A fitted model's guesses for real and hypothetical materials:

According to ML-r2SCAN, rhombohedral Ni3V8Al [R3m] has an RMS Fermi velocity of 1.6 ×10⁵ m/s.
According to ML-r2SCAN, cubic IrPdZnGa [F-43m] has an RMS Fermi velocity of 7.2 ×10⁵ m/s.
According to ML-r2SCAN, orthorhombic Ta2NbW3Mo6 [Immm] has an RMS Fermi velocity of 8 ×10⁵ m/s.
At the ML-r2SCAN level, tetragonal Ti5PdAl4 [P4/mmm] shows an RMS Fermi velocity of 3.3 ×10⁵ m/s.
According to ML-r2SCAN+rVV10, monoclinic Ba8Zn5PtSe3 [C2/m] has an RMS Fermi velocity of 2.4 ×10⁵ m/s.
According to ML-r2SCAN+rVV10, orthorhombic Tb6Ga2Sn4Sb2Te5 [Amm2] has an RMS Fermi velocity of 7.6 ×10⁵ m/s.
At the ML-r2SCAN level, monoclinic Ir5Cu2Al [C2/m] shows an RMS Fermi velocity of 3.3 ×10⁵ m/s.
At the ML-r2SCAN level, orthorhombic Hf3Nb2Fe5Sb5 [Imm2] shows an RMS Fermi velocity of 2.0 ×10⁵ m/s.
According to ML-r2SCAN, tetragonal Y2TiFeGa2 [P-4m2] has an RMS Fermi velocity of 2.7 ×10⁵ m/s.
At the ML-r2SCAN level, hexagonal YCaAl9 [P6_3/mmc] shows an RMS Fermi velocity of 6.5 ×10⁵ m/s.
At the ML-r2SCAN level, orthorhombic CoRh4Ga3 [Pmmm] shows an RMS Fermi velocity of 4.7 ×10⁵ m/s.
According to ML-r2SCAN+U, monoclinic Ca6Mn2Ir5Ru3O24 [C2/m] has an RMS Fermi velocity of 1.4 ×10⁵ m/s.
At the ML-r2SCAN level, orthorhombic La6ZrSc2Ga3Ge12 [Amm2] shows an RMS Fermi velocity of 4.4 ×10⁵ m/s.
According to ML-r2SCAN, monoclinic Pt2SnGa3 [C2/c] has an RMS Fermi velocity of 7.2 ×10⁵ m/s.
At the ML-r2SCAN level, CaLaV5Cr4In2 [P4/mmm] shows an RMS Fermi velocity of 2.4 ×10⁵ m/s.
At the ML-r2SCAN level, tetragonal MgMn3FeIr5 [P-4] shows an RMS Fermi velocity of 3.7 ×10⁵ m/s.